Estimates for ideal, clean interfaces

cubic TaN(100)/TiNiSn(110)
functional: ML-r²SCAN+rVV10
remark: this method failed a lab check: work of separation
work of separation: 2.48 J/m^2

Cr2AlC(0001)/PbS(111)
functional: ML-r²SCAN+rVV10
remark: this method failed a lab check: work of separation
work of separation: 1.31 J/m^2

CuInSe2(103)/RbDyO2(0001)
functional: ML-r²SCAN+rVV10
work of separation: 0.39 J/m^2

RuAl(100)/KAs(001)
functional: ML-r²SCAN+rVV10
remark: this method failed a lab check: work of separation
work of separation: 1.88 J/m^2

NaBr(100)/SnO(001)
functional: ML-r²SCAN+rVV10
work of separation: 0.2 J/m^2

LaPd3(100)/Hf3Al3C5(0001)
functional: ML-r²SCAN+rVV10
work of separation: 3.99 J/m^2

MnSb(10-11)/NbB(111)
functional: ML-r²SCAN+rVV10
work of separation: 2.84 J/m^2

P63/mmc Ho(0001) on P63/mmc V2AlC(0001)
functional: ML-r²SCAN+rVV10
work of separation: 3.57 J/m^2

I-42m V3S(101) on I4/mcm V5Si3(101)
functional: ML-r²SCAN+rVV10
work of separation: 4.82 J/m^2

Pm-3m RuAl(100) on R-3m KErS2(0001)
functional: ML-r²SCAN+rVV10
remark: this method failed a lab check: work of separation
work of separation: 0.64 J/m^2

NiSb(10-10)/ZnSiN2(010)
functional: ML-r²SCAN+rVV10
remark: this method failed a lab check: work of separation
work of separation: 0.75 J/m^2

TbZn(100)/ScNbO4(010)
functional: ML-r²SCAN+rVV10
remark: this method failed a lab check: work of separation
work of separation: 2.34 J/m^2